{"formula": "MgHf₄N₅", "sg": "Immm, no. 71", "xc": "ML-r2SCAN, from the Fermi surface", "mean plasma frequency [eV]": 6.17}
{"formula": "Hf3B4N", "sg": "R-3m", "xc": "ML-r²SCAN", "plasma frequency [eV]": 4.96}
{"formula": "Zr₂TaSe₆", "sg": "C2/m, no. 12", "xc": "ML-r2SCAN+rVV10", "plasma frequency [eV]": 2.78}
{"formula": "TlNiUTe3", "sg": "Cmcm", "xc": "ML-r2SCAN+rVV10", "plasma frequency [eV]": 1.54}
{"formula": "MoNi₂Pt₂", "sg": "I4̄3m, no. 217", "xc": "ML-r²SCAN", "plasma frequency [eV]": 3.41}
{"formula": "Sc₃NaO", "sg": "Cmcm, no. 63", "xc": "ML-r²SCAN", "plasma energy in r2SCAN [eV]": 2.21}
{"formula": "Y₂FeC₂", "sg": "Pnma, no. 62", "xc": "ML-r²SCAN", "plasma frequency [eV]": 1.98}
{"formula": "Se₆SiAl", "sg": "I4/mmm, no. 139", "xc": "ML-r²SCAN", "plasma frequency [eV]": 4.33}
{"formula": "YIrAl₂", "sg": "Cmcm, no. 63", "xc": "ML-r²SCAN", "plasma frequency [eV]": 4.34}
{"formula": "FMg₃Al", "sg": "P6₃/mmc, no. 194", "xc": "ML-r²SCAN", "plasma frequency [eV]": 4.29}
{"formula": "Hf₄Zr₃TaZnN₇", "sg": "P6̄m2, no. 187", "xc": "ML-r²SCAN", "plasma frequency [eV]": 2.65}
{"formula": "Co10Ge3Si3", "sg": "P-62m", "xc": "ML-r²SCAN", "plasma frequency [eV]": 2.32}
{"formula": "Ba₂Nb₅O₉", "sg": "P4/mmm, no. 123", "xc": "ML-r²SCAN", "plasma frequency [eV]": 3.09}
{"formula": "Sr₂NiAs₃", "sg": "Fmmm, no. 69", "xc": "ML-r²SCAN", "plasma frequency [eV]": 2.72}
{"formula": "La2PdZn4Ge3", "sg": "P-4m2", "xc": "ML-r²SCAN", "plasma frequency [eV]": 3.04}
{"formula": "BaSrCaSn2Sb2", "sg": "Imm2", "xc": "ML-r2SCAN+rVV10", "plasma frequency [eV]": 2.36}